Estimates, from a fitted model

By comparison, the ML-estimated E_g of Ca₂ZnMoO₆ is 2.75 eV.
By comparison, the ML-estimated thermal conductivity λ of Sr₂Zr₃Sn₃Bi₄Pd₇ is 7.2 W/(m K).